Surrogate-model predictions

surrogate r2SCAN+rVV10 run on Al(111) bonded to N-terminated ε-Fe2N-structured Ta₂N(0001) (remark: this method has passed no lab check, and failed one on pairs that react) finished: work of interfacial separation per unit area = 2.1 J/m²